Neural-network predictions for known or invented materials (not simulated directly).

[ML-r²SCAN+rVV10 shifted to the HSE06 gap] K4Rb2Pt3Se6 (P21/c, monoclinic): predicted onset–gap separation (E_onset − E_gap) = 0.478 eV
[ML-r2SCAN] Ta2TiV13CoW10 (Imma): reflectance at 450 nm = 55.0 %
[ML-r²SCAN+rVV10] MgPdF6(0001) on Ba2TiSi2O8(100): dipole-induced potential shift at the interface = 2.64 eV
[ML-r²SCAN + SOC] ordered Na0.5Rb1.5CeS3 (C2/m, monoclinic): VB spin-splitting coefficient α = 0.0000 eV Å
[ML-r²SCAN and r²SCAN+rVV10] Rb2SiSb2S6 (P-3): high-frequency polarizability α_∞ = 42.5 Å³ per formula unit
[ML-r2SCAN] Fr3Ag2F5 (I4/mmm, tetragonal): non-SOC r2SCAN band gap = 2.14 eV
[ML-r2SCAN] W2AlSb3 (C2, monoclinic): energy of cohesion = 4.49 eV atom⁻¹
[ML-r2SCAN] rubidium fluoride (RbF) (Fm-3m, cubic): Poisson ratio = 0.303
[ML-r²SCAN+rVV10] BaIrCr3 (Pmn21): imaginary part of the dielectric constant due to interband transitions at 0.5 eV = 34.8
[ML-r2SCAN] La5Si (C2/m, monoclinic): modulus of hydrostatic compression = 28 GPa
[ML-r²SCAN+U and HSE06] La3MgAlO7 (P63, hexagonal): maximum thin-film energy harvesting figure of merit = 4.00 GPa
[ML-r2SCAN] Pd3AuB (C2/m): imaginary part of the dielectric constant due to interband transitions at 1.25 eV = 22.0
[ML-r2SCAN] Sr3Mg3Mn3Ga2Cu18 (P63mc, hexagonal): universal elastic anisotropy index = 0.114
[ML-r2SCAN] Sr2PtCaIn4 (Amm2, orthorhombic): optical dielectric constant (imaginary part, 633 nm) = 17.2
[ML-r2SCAN] Sr4Zr3Ni (Pmm2, orthorhombic): elastic tensor component C11 = 46 GPa
[ML-r2SCAN] Pt5Mg2Ga (Pbam): lowest-energy plasmon = 18.7 eV
[ML-r2SCAN] LaSc3C2Se2 (P3m1): solar absorptance at zero transmittance = 64.1 %
[ML-r²SCAN+U] Ni2ScSnS6 (P4/mmm, tetragonal): ρλ = 47.3 ×10⁻¹⁶ Ω m²
[ML-r2SCAN] SiNbF6 (R-3m, rhombohedral): predicted volume deformation potential of the minimum direct band gap = -0.47 eV
[ML-r2SCAN] La2NiAg (P21/m): ρλ figure of merit along the worst transport axis = 20.2 ×10⁻¹⁶ Ω m²
[ML-r2SCAN] Sn11P12O51 (P21/m, monoclinic), for T = 300 K: median lifetime of the phonons responsible for heat conduction = 7.8 ps
[ML-r2SCAN] Sr2MgPt3P4 (P-4m2): imaginary part of the dielectric constant due to interband transitions at 3 eV = 7.61
[ML-HSE06] RhPdAl4 (P21/c, monoclinic): predicted band gap with SOC = 0.00 eV
[ML-r2SCAN] La2MgHfO6 (P-42m, tetragonal), for T = 300 K: lattice thermal conductivity along [001] = 3.8 W/m-K